Properties predicted by machine learning (not calculations).

W₂LaAgO₈ (space group P1̄, triclinic), (100) slab by an ML model of the study of adsorption in HSE06 (starting from r2SCAN's structures) → E_ads of NH₃ (HSE06) -0.95 eV
FRhSb (space group R3̄m, rhombohedral) by ML-DFT (r2SCAN) → K0 51.4 GPa
TaS₂/CdS(0001̄) by ML-DFT (r2SCAN) → interfacial energy 0.48 J/m²
interface between a-MgTiS₃ and 4H-SiC by ML-r2SCAN with hybrid band edges (remark: a learned potential made the glass; this method failed a lab check) → CBO (barrier for electrons) -0.03 eV
Mg(0001) in contact with LaOCl(001) by ML-r2SCAN+rVV10 (remark: this method failed a lab check) → work of interfacial separation per unit area 0.21 J/m²
interface of NaNbO₃ with Sr₀.₅Pb₀.₅Hf₀.₅Ge₀.₅O₃ (substrate: SrTiO₃(001)) by an ML model of a dielectric-dependent hybrid + spin-orbit coupling (remark: this method failed a lab check) → VBM of NaNbO₃ relative to Sr₀.₅Pb₀.₅Hf₀.₅Ge₀.₅O₃ -0.96 eV
C₂₂H₂₄CdI₂N₈O₂S₂ (space group P1̄, triclinic) by ML-r2SCAN+rVV10 → hole effective mass 8.3 m₀
InFeAgHgS6 (space group P1), at 300 K by ML-r2SCAN+U → lattice contribution to thermal conductivity in the isotopically pure limit 0.64 W/m·K
Na₂Mg(SO₄)₂·16H₂O (space group P1̄, triclinic) by ML-r2SCAN+rVV10 → K0 29.6 GPa
1L BiOBr in contact with Ni(111) by ML-r2SCAN+rVV10 with HSE06 band edges (remark: this method failed a lab check) → Schottky barrier height for electrons -0.49 eV
amorphous Zr10Te75Se15 by ML-r2SCAN with HSE06's shift (remark: a learned potential made the glass; this method failed a lab check) → predicted Tauc gap 0.66 eV
Ca3Ga4O9 (space group Cmm2) by ML-DFT (r2SCAN) → electron effective mass m* 0.39 m₀
rhombohedral perovskite cesium germanium iodide by ML-r2SCAN and r2SCAN+rVV10 → static k value 16.6
Hf₅O₂ (space group C2/c, monoclinic), (111̄) slab by ML-DFT (r2SCAN) → WF 3.32 eV
non-crystalline S₅₂Se₂₁Ta₂₇ by ML-r2SCAN+rVV10 (remark: a learned potential made the glass) → mass per unit volume 6.00 g cm⁻³
Ga₃AuCa₃ (space group C2/m, monoclinic) by ML-DFT (r2SCAN) → formation energy -0.62 eV atom⁻¹